monolayer InSe on NbN(100) by ML-r2SCAN+rVV10 with HSE06 band edges (remark: this method failed a lab check) → electron barrier 0.27 eV